Machine-learning estimates for possibly hypothetical materials:

Mo₂SnO₂ (molybdenum tin oxide) in I4/mmm, (103) face
functional: ML-r2SCAN
work function φ: 4.3 eV